Compound  Symmetry  System  Theory  Remark  Result
PbSnZnMgN4  I-4, No. 82  -  ML-HSE06  -  predicted band gap E_g 1.02 eV
Sn2MgLi2Te4  R-3m, No. 166  -  ML-r2SCAN+rVV10  -  G-modulus 21.9 GPa
MoLu2O6  P-1, No. 2  -  ML-r2SCAN and HSE06  -  ε_s 16.9
ZnCuSi  P63/mmc, No. 194  -  ML-r²SCAN  -  heat of formation 0.12 eV per atom
Ga2GeB15As8P9  Cmc21  (111) surface, from the bulk band edges  ML-HSE06  -  ionization energy 5.03 eV
a-Al0.81Si0.16Ti0.03O1.595  -  -  an ML model of a learned potential  -  density ρ 2.82 g cm⁻³
ScLa2Pt2  Pmmn  -  ML-r²SCAN  -  predicted band gap E_g 0.00 eV
titanium nitride (001) on tungsten trioxide (010) (monoclinic tungsten trioxide structure)  -  -  ML-r2SCAN+rVV10  this method failed a lab check  work of separation W_sep 1.32 J/m²
RbZn2P2Au  Pm, No. 6  -  ML-r²SCAN  -  bulk modulus K 50.5 GPa
yttrium(10-10)/1L-WSSe (Se side down) junction  -  -  ML-r2SCAN+rVV10  -  work of adhesion W_adh for rigid separation 1.39 J/m²
Cu57Sc43 amorphous alloy (mass density 1.881 g cm⁻³)  -  -  ML-r2SCAN+rVV10  a learned potential made the glass  E_form -0.10 eV per atom
AgSn2As3  P3m1  -  ML-r2SCAN+rVV10  -  predicted band gap E_g 0.00 eV